Estimated by a model fitted to DFT

InGaZnO4 (P2/m), La on In's site next to interstitial N, an ordered alloy
functional: estimated DFT-HSE06
remark: shallow levels aren't counted
charge-state transition level (3+/2+) referenced to the VBM: 0.24 eV

monoclinic HfO2 (P21/c), Sr on Hf's site next to interstitial Co
functional: ML-estimated DFT-HSE06
remark: shallow levels aren't counted
charge-state transition level (2-/3-) referenced to the VBM: 5.45 eV

monoclinic ordered Hf₀.₅Zr₀.₅O₂ (Pc), zirconium-site phosphorus next to zirconium-site scandium, long-range-ordered alloy
functional: estimated DFT-HSE06
remark: shallow levels aren't counted
charge-state transition level (0/2-) referenced to the VBM: 4.46 eV

cubic Y₂O₃, oxygen-site fluorine next to yttrium-site magnesium
functional: ML-DFT-HSE06
remark: shallow levels aren't counted
charge-state transition level (+/0) referenced to the VBM: 0.62 eV

monoclinic Ga₂O₃, gallium-site lithium next to gallium-site molybdenum
functional: estimated DFT-HSE06
remark: shallow levels aren't counted
charge-state transition level (-/2-) referenced to the VBM: 4.08 eV

3C-SiC (F4̄3m), silicon-site selenium next to carbon-site tin
functional: ML-estimated DFT-HSE06
remark: shallow levels aren't counted
charge-state transition level (2+/+) referenced to the VBM: 1.71 eV

aluminum nitride AlN, nitrogen-site gallium next to aluminum-site scandium
functional: ML-predicted DFT-HSE06
remark: shallow levels aren't counted
charge-state transition level (2+/+) referenced to the VBM: 1.56 eV

wurtzite GaN (P63mc), As on N's site next to I on N's site
functional: ML-estimated DFT-HSE06
remark: shallow levels aren't counted
charge-state transition level (2+/0) referenced to the VBM: 2.88 eV

wurtzite ZnO (P63mc), Na on Zn's site next to interstitial Cu
functional: surrogate DFT-HSE06
remark: shallow levels aren't counted
charge-state transition level (+/0) referenced to the VBM: 1.5 eV

Si, platinum at a substitutional site next to vanadium at an interstitial site
functional: ML-DFT-HSE06
remark: shallow levels aren't counted
charge-state transition level (0/-) referenced to the VBM: 0.9 eV

α-quartz GeO₂ (P3₁21), germanium-site cadmium next to a germanium vacancy
functional: ML-DFT-HSE06
remark: shallow levels aren't counted
charge-state transition level (0/-) referenced to the VBM: 2.5 eV

beta-Si₃N₄, nitrogen-site tellurium next to the nitrogen self-interstitial
functional: ML-predicted DFT-HSE06
remark: shallow levels aren't counted
charge-state transition level (+/0) referenced to the VBM: 1.8 eV